Every entry in this file is a machine-learned estimate of what the listed functional would return, not a calculated or measured result. Some random noise has been added.

Within the ML-estimated r2SCAN+rVV10 approximation, the relaxed separation work (lower of the values for leaving the impurity on the film or on the substrate) for Ag(001) deposited over Ti at a coverage of 0.78 ML on Ga2O3(100) (β-gallia structure) (remark: this method failed a lab check: a work of adhesion's change between two substrates) takes the value 1.8 J/m2.
Q: What is the ML-estimated HSE06 pair stabilization energy (energy saved by combining two neutral defects into a neutral complex) for the Co_i defect as a nearest neighbour of Ta occupying one Si site in SiC (F-43m)? A: 1.3 eV.
Note that the ML-estimated HSE06 pair binding energy for a pair of adjacent defects in ZrO2 comprising La occupying one Zr site and the Zn interstitial (remark: all defects neutral) is about 4.9 eV.
For ZnTe (F-43m) in which the Zn monovacancy has captured an extra S atom between lattice sites (remark: all defects neutral), ML-estimated HSE06 gives the defect-pair binding energy as 1.72 eV.
For one Au atom in place of a host Ge atom paired with Al substituting for Si at nearest-neighbour distance in SiGe (F-43m), ML-estimated HSE06 gives the neutral-pair binding energy (positive when the pair is more stable than its separate neutral parts) as about 0.9 eV.
In the case of the first-neighbour pair formed by the Co interstitial and the Se-on-Si substitution in Si, the pair stabilization energy (energy saved by combining two neutral defects into a neutral complex) from ML-estimated HSE06 is about 0.5 eV.
Turning to Pt substituting for Ge with an interstitial Nb atom as its nearest neighbour in germanium, the ML-estimated HSE06 neutral binding energy (referenced to the two isolated neutral defects, positive if pairing is favoured) amounts to 1.5 eV.
Entry for tetragonal SrTiO3 containing an empty O lattice site and Pt occupying one Ti site as nearest neighbours: ML-estimated HSE06 binding energy (cost of moving the two defects far apart, all species neutral) = 3.44 eV.
Method: ML-estimated r2SCAN; property: dopant segregation energy (best interface site relative to the semiconductor interior, negative if the interface is preferred); structure: an extra vanadium atom between lattice sites in the interfacial region of CoSi2 (fluorite type)/SiGe(001) (remark: an idealized interface); value: -4.04 eV.
At the ML-estimated HSE06 level, the binding energy (drop in energy from two distant neutral defects to one neutral pair) for Ti at a site normally held by Al and H on the As sublattice side by side in AlAs (F-43m) is 1.5 eV.
For a layer of Rh(111) on a substrate of BeAl2O4(100) (olivine structure) with 4.1 atoms of H per square nanometre sandwiched between them (remark: this method failed a lab check: a work of adhesion's change between two substrates), the ML-estimated r2SCAN+rVV10 film-substrate work of separation (including relaxation, with the impurity remaining on the surface where it is more stable) is about 1.5 J/m2.
Based on ML-estimated HSE06, the neutral binding energy (referenced to the two isolated neutral defects, positive if pairing is favoured) for a complex of a single As atom replacing O and the Cl interstitial at nearest-neighbour separation in tetragonal SrTiO3 is estimated at 2.1 eV.
Based on ML-estimated HSE06, the association energy (energy released on pairing, with all species neutral) for an adsorbed S atom with an added O atom on top of the layer as its nearest neighbour in monolayer WS2 is estimated at 1.2 eV.
Note that the ML-estimated r2SCAN+rVV10 relaxed work of adhesion for the Na(110)-on-rhombohedral perovskite-type LaAlO3(11-20) interface carrying P at 1.00 monolayer coverage (remark: this method failed a lab check: a work of adhesion's change between two substrates) is 0.4 J/m².
Turning to one B atom in an interstitial position at the boundary between Ge(001) and a film of Pt3Si (cementite type) (remark: an idealized interface), the ML-estimated r2SCAN minimum segregation energy (interface minus semiconductor interior, at the most favourable site) amounts to about -3.2 eV.
Here the interstitial trapping energy for the Ni interstitial trapped by a single Al3V defect in Si (Fd-3m) (remark: all defects neutral) is given by ML-estimated HSE06 as 1.49 eV.
The table lists the ML-estimated HSE06 defect-pair binding energy for a complex of an interstitial F atom and a single Nb atom replacing Ge at nearest-neighbour separation in SiGe, ordered as zinc blende (the real alloy is random) (remark: all defects neutral) as 2.3 eV.
What does ML-estimated r2SCAN give for the relaxed work of separation (cost per unit area of detaching the film, with the impurity on the more favourable face) of the interface between Bi(0001) and BiOCl(001) (matlockite structure) containing a sheet density of 5.0e14 N atoms per cm² (remark: not checked against measurements)? 0.22 J/m².
